At the ML-HSE06 level, Ga7 Gd24 O48 Sc1 (space group P-1) shows a predicted band gap of 5.38 eV.